1. monoclinic Zn₁₆Ge₁₆Sb₃₁N (space group P2): ML-HSEsol estimated VBM–CBM gap 0.34 eV
2. tetragonal Ce₂CaSe₄ (space group I4̄2d): ML-HSE estimated VBM–CBM gap 2.70 eV
3. Mg8Zn8Sn8Ge8PN31 (space group P1): ML-HSE estimated VBM–CBM gap 2.30 eV
4. orthorhombic NbInBi₂O₇ (space group Imma): ML-HSE estimated VBM–CBM gap 3.08 eV
5. orthorhombic Sn₂NiSe₄ (space group Fddd): ML-HSE estimated VBM–CBM gap 0.50 eV
6. monoclinic ordered La₆Al₀.₆In₀.₄As₄.₂P₂.₈ (space group Cm): ML-HSE estimated VBM–CBM gap 0.44 eV
7. Cu9Te3P2Se4S6 (space group P4): ML-HSE estimated VBM–CBM gap 0.00 eV
8. triclinic Ni₃LaO₆ (space group P1̄): ML-HSE estimated VBM–CBM gap 1.89 eV